Properties predicted by machine learning for possibly hypothetical materials.

BaWO$_4$(211) slab (#88), from the bulk band edges by ML-DFT-r2SCAN -> IP 7.5 eV